compound, theory, remark, Ev(first layer) - Ev(second layer) [eV]
β-Ga2O3/β-Al1.25Ga0.75O3 on β-In0.25Ga1.75O3(010), an ML model of a dielectric-dependent hybrid + SOC, this method failed a lab check, 0.08
Ba0.5Sr0.5Hf0.5Ti0.5O3/LaAlxSc1−xO3 (x = 0.75) interface on a (001) CaZrO3 substrate, an ML model of a dielectric-dependent hybrid + SOC, this method failed a lab check, -0.15
KxAg1−xTaO3 (x = 0.5)/NaTaxNb1−xO3 (x = 0.75) interface on a (001) SrTiO3 substrate, an ML model of a dielectric-dependent hybrid + SOC, this method failed a lab check, 0.53
PbZrO3/BaxSr1−xZrO3 (x = 0.5) interface on a (001) KNb0.5Sb0.5O3 substrate, an ML model of a dielectric-dependent hybrid + SOC, this method failed a lab check, 1.24
β-(AlxGa1−x)2O3 (x = 0.25)/β-(AlxGa1−x)2O3 (x = 0.625) interface on a (001) β-Ga2O3 substrate, an ML model of a dielectric-dependent hybrid + SOC, this method failed a lab check, 0.21
LaScO3/BaxCa1−xSnO3 (x = 0.5) interface on a (001) KTaO3 substrate, an ML model of a dielectric-dependent hybrid + SOC, this method failed a lab check, 0.79
KxNa1−xTaO3 (x = 0.5)/PbTiO3 interface on a (001) LaGa0.75Sc0.25O3 substrate, an ML model of a dielectric-dependent hybrid + SOC, this method failed a lab check, -1.36
KNbO3/Ba0.5Sr0.5Zr0.5Sn0.5O3 interface on a (001) La0.5Bi0.5Ga0.25Sc0.75O3 substrate, an ML model of a dielectric-dependent hybrid + SOC, this method failed a lab check, 0.62
β-Al0.75In0.5Ga0.75O3/β-(InxGa1−x)2O3 (x = 0.125) interface on a (001) β-Al1.25In0.25Ga0.5O3 substrate, an ML model of a dielectric-dependent hybrid + SOC, this method failed a lab check, 0.11
PbHfO3/PbZr0.75Sn0.25O3 on Ba0.5Pb0.5TiO3(001), an ML model of a dielectric-dependent hybrid + SOC, this method failed a lab check, 0.10
SrGeO3/KTaO3 interface on a (001) Ca0.5Pb0.5HfO3 substrate, an ML model of a dielectric-dependent hybrid + SOC, this method failed a lab check, 0.37
LaxBi1−xScO3 (x = 0.5)/La0.5Y0.5Al0.25Lu0.75O3 interface on a (001) SrSnO3 substrate, an ML model of a dielectric-dependent hybrid + SOC, this method failed a lab check, 0.30